Machine-learning estimates, not calculations

compound & method & remark & work of separation [J/m²] \\
\hline
scheelite-structured PbWO4(001)–RuAl(110) interface & ML-r2SCAN+rVV10 & this method failed a lab check: a work of adhesion's change between two substrates & 1.1 \\
Pd(001) on W2C(101) (ζ-Fe2N structure) & ML-r2SCAN+rVV10 & this method has passed no lab check, and failed one on pairs that react & 4.4 \\